Output of a DFT surrogate for materials that may not exist (not calculations)

| crystal | space group | case | functional | remark | result |
|---|---|---|---|---|---|
| amorphous Si82La7Mg7K4 oxide | - | - | ML-r2SCAN | a learned potential made the glass | static dielectric constant ε0 5.5 |
| V(100) (Im3̄m) contact on GeO₂(110) (P4₂/mnm), coincidence cell 2 | - | - | ML-r²SCAN+rVV10 with HSE06 band edges | this method failed a lab check | φBn 0.1 eV |
| PdBi₂/AlN(0001) metal-semiconductor junction | - | - | ML-r²SCAN with HSE06 band edges | this method failed a lab check | φBn 2.4 eV |
| FeAuSb₄ | P2/m, #10 | neutral Sb vacancy, Sb-rich | ML-r2SCAN | - | E_form 1.2 eV |
| amorphous Sn36Mo28Al20Ta16 oxide | - | - | ML-r²SCAN+rVV10 | a learned potential made the glass | modulus of elasticity 90 GPa |
| Ti8Sn2Bi | C2/m | (110) surface | ML-r2SCAN | - | surface energy 1.3 J m-2 |
| Ga₂SbS₄ | I4/m, #87 | - | ML-r2SCAN | - | electronic dielectric permittivity εel (r2SCAN meta-GGA) 6.9 |
| C12H10Br2CdN4S2 | C2/c | - | ML-r²SCAN+rVV10 | - | electron band mass 6 m_e |
| La₂O₂Se(0001) (P3̄m1)/HgF₂(111) (Fm3̄m) heterojunction | - | - | ML-r²SCAN+rVV10 with HSE06 band edges | - | valence band lineup (film measured from the substrate) 2.4 eV |
| Y₆Zr₃Ti₆Cu₃N₄ | C2/m, #12 | - | ML-r2SCAN | - | incompressibility 107 GPa |
| amorphous Sb42Sr39Se19 | - | - | ML-r²SCAN+rVV10 | a learned potential made the glass | modulus of elasticity 34 GPa |
| Fe(110) coating on Y₂SiO₅(1̄11) | - | - | ML-r²SCAN+rVV10 with HSE06 band edges | - | φBn 2.7 eV |
| Zr₂Sc₃CoTeAs₃ | R3m, #160 | - | ML-r2SCAN | - | heat of formation -1.2 eV/atom |
| KYZnTe₃(041) slab | Cmcm, #63 | - | ML-r²SCAN+rVV10 | - | surface energy 0.4 J m-2 |
| AgTa₂F₁₁ | Ibam, #72 | - | ML-r2SCAN | - | shear modulus of elasticity 12 GPa |
| a-Al₂₂As₂₇Se₅₁ | - | - | ML-r²SCAN+rVV10 | a learned potential made the glass | density 4.1 g cm⁻³ |
| Ti(101̄1)/ML MoSSe (Se side down) junction | - | - | ML-r²SCAN+rVV10 | - | Wad (unrelaxed) 2.6 J m-2 |
| Gd₂O₃ | P3̄m1, #164 | substitutional N impurity at the O site, in the growth that favours it most | ML-r²SCAN with HSE06 band edges | further charges may be stable | E_form (EF at midgap) 1.0 eV |
| Sr₃PdCu(100) slab | P2₁/m, #11 | - | ML-PBEsol | - | work function φ 2.6 eV |
| Pb(111) coating on SrHfO₃(001) | - | - | ML-r²SCAN+rVV10 with HSE06 band edges | - | φBn 2.1 eV |
| amorphous ZrO₂ covered by HfV, with 2 O/nm² at the interface | - | - | ML-r2SCAN | a learned potential made the glass; this method failed a lab check | eWF 3.6 eV |
| Bi₄HgSe₇ | P4̄m2, #115 | - | ML-r²SCAN+rVV10 | - | heat of formation -0.4 eV/atom |
| Rh(111)/ML GaSe junction | - | - | ML-r²SCAN+rVV10 | - | Wad (unrelaxed) 1.2 J m-2 |
| LiDyTlIn₇Te₈Se₆ | P2₁/c, #14 | Se vacancy, in the growth that favours it most | ML-r²SCAN+rVV10 with HSE06 band edges | further charges may be stable | E_form (EF at midgap) 1.2 eV |